# Predictions of a model fitted to DFT for materials that may not exist (not calculations)

Ba3Ta2Nb2CuO14 (P2/m)
functional: ML-r2SCAN
hole mass: 3.7 m0

Si6H4I3N (P2_1)
functional: ML-r2SCAN+rVV10
hole mass: 1.41 m0

Sr(OH)Br·4H2O (P-1)
functional: ML-r2SCAN+rVV10
hole mass: 6.7 m0

PbSbO2(NO3) (Cm)
functional: ML-r2SCAN+rVV10
hole mass: 1.79 m0